Output of a DFT surrogate for real and hypothetical materials:

| compound | symmetry | system | functional | remark | result |
|---|---|---|---|---|---|
| cubic TaN(100) deposited on Ta3N5(001) | - | - | ML-r2SCAN+rVV10 with HSE06 band edges | this method failed a lab check | electron barrier 0.13 eV |
| SrNi2As2 (001) | I4/mmm | - | ML-r²SCAN | - | work function 1.74 eV |
| La3AlO6 | Cmc21 | Ba atom occupying a La lattice site (BaLa) | ML-r2SCAN with HSE06 band edges | further charges may be stable | transition level above valence band (0/-1) 1.15 eV |
| Sc2GeTe4 (101) | P-42m | - | ML-r2SCAN+rVV10 | - | surface energy 0.39 J/m2 |